Estimates for ideal, clean interfaces

Task: estimate the ML-estimated r2SCAN+rVV10 result for LaBi(100) on top of SrZnF4(001) (remark: this method failed a lab check: work of separation).
Answer: W_sep 0.86 J/m²